compound	space group	system	functional	remark	result
junction between PbTiO3 and NaNbO3 on a (001) CaZr0.5Ge0.5O3 substrate	-	-	an ML model of a dielectric-dependent hybrid with spin–orbit coupling	this method failed a lab check	valence-band edge of PbTiO3 above that of NaNbO3 1.36 eV
Ge3 O1 Zr5	Cmcm	-	ML-DFT (r2SCAN)	-	ΔEf -1.32 eV per atom
CuP4S3I	Cmce	-	ML-r2SCAN+rVV10	-	effective mass of holes 1.63 m_0
ZnCoGeO4	Cmcm	at 300 K	ML-r2SCAN+U	-	isotopically pure lattice thermal conductivity 12.1 W/(m·K)
amorphous La85Hf15 oxide	-	-	ML-r2SCAN+rVV10	a learned potential made the glass	Young's modulus (Y) 84 GPa
melt-quenched amorphous Si–Y–Al–Ti–O (22.7 at.% Si, 6.3 at.% Y, 3.1 at.% Al, 2.8 at.% Ti and 65.1 at.% O)	-	-	ML-DFT (r2SCAN)	a learned potential made the glass	static dielectric constant ε0 7.03
Be0.7Hf0.3O1.3/GaN interface	-	-	ML-r2SCAN with hybrid band edges	a learned potential made the glass; this method failed a lab check	conduction band offset (barrier for electrons) 2.47 eV
amorphous Fe62La26Y12 oxide	-	-	ML-r2SCAN+rVV10	a learned potential made the glass	Young's modulus (Y) 91 GPa
Ru(0001) on top of GaF3(10-14)	-	-	ML-r2SCAN+rVV10 with HSE06 band edges	this method failed a lab check	Schottky barrier height for electrons 2.28 eV
B5In4Al	C2/m	-	ML-r2SCAN+rVV10	-	predicted band gap 0.00 eV
AlP(110)/Si2CN4(100) junction	-	-	ML-r2SCAN+rVV10	this method failed a lab check	interfacial work of separation 1.20 J/m^2
Br6 Ge1 Pb1 Tl2	Fm-3m	-	ML-r2SCAN+rVV10	-	predicted band gap 1.54 eV
H4 N2 O4 Si18	P21/c	-	ML-r2SCAN+rVV10	-	effective mass of holes 0.68 m_0
Co2Si(100)/B6P(10-11) junction	-	-	ML-r2SCAN+rVV10	this method failed a lab check	interfacial work of separation 4.26 J/m^2
palladium containing dissolved hydrogen at 750 kelvin	-	-	ML-DFT (r2SCAN)	-	grain boundary segregation free energy -0.11 eV
Ga1 Ir3 V2(1 0 3) surface	P4/mmm	-	ML-DFT (r2SCAN)	-	work function φ 4.81 eV